Output of a DFT surrogate:

ML-r2SCAN meta-GGA gives cubic Al2IrMg (Fm-3m, #225) a plasma frequency of 6.42 eV.
ML-HSE06 hybrid DFT gives tetragonal Nb2Ta3Sc15S20 (P-42m, #111) a predicted band gap of 0.00 eV.
ML-r2SCAN+rVV10 gives a Cu3Au(111) contact to 1L ZrNCl a unrelaxed work of separation of 0.35 J/m².
ML-r2SCAN meta-GGA gives Si–Al–Sc–O–N glass (20.5 at.% Si, 14.6 at.% Al, 4.3 at.% Sc, 42.3 at.% O and 18.1 at.% N) (remark: a learned potential made the glass) a predicted gap with tail states of 3.18 eV.
ML-r2SCAN meta-GGA gives tetragonal ScB6Ru6Au2 (P4/mbm, #127) an energy of formation of -0.35 eV per atom.
ML-r2SCAN+rVV10 gives monolayer WSi2N4 on 1T-TaSe2 a unrelaxed work of separation of 0.31 J/m².
an ML model of a dielectric-dependent hybrid + SOC gives the Sr0.5Pb0.5SnO3/KTa0.5Nb0.5O3 heterojunction, coherently strained to (001)-oriented BaTiO3 (remark: this method failed a lab check) a hole barrier from the first layer into the second of 0.54 eV.
ML-r2SCAN+rVV10 predicts that Be2Al3BS8 (P1) has a hole mass of 1.49 m_e.
ML-r2SCAN and r2SCAN+rVV10 predicts that HfGeS3 (Pnma) has a static permittivity of 15.6.
ML-r2SCAN+rVV10 gives amorphous Ge22.1Sr7.1Ti6.4O64.3 (remark: a learned potential made the glass) a Young's modulus of 64 GPa.
ML-r2SCAN meta-GGA predicts that monoclinic BiScO3 (P21/c, #14) has a mean lattice thermal conductivity with one isotope of each element at 300 K by the Boltzmann equation in r2SCAN of 2.65 W/(m K).
ML-r2SCAN+rVV10 with HSE06 band edges gives a monoclinic MoO2(010) contact on cubic BAs(111)A, fit 4 (remark: this method failed a lab check) an electron barrier of 1.26 eV.
ML-r2SCAN+rVV10 with HSE06 band edges gives Ir(001)/HfGeO4(001) an electron barrier of 2.46 eV.
ML-r2SCAN+rVV10 gives Zn(0001)/tetragonal zirconia-structured HfO2(101) (remark: this method failed a lab check) a work of separation of 0.57 J/m².
ML-r2SCANh predicts that tetragonal PdSn2Tl6Sr2O11 (I4mm, #107) has an electronic permittivity of 5.56.
ML-r2SCAN meta-GGA gives cubic Co7Cu16Hf6 (Fm-3m, #225) an energy of formation of -0.13 eV per atom.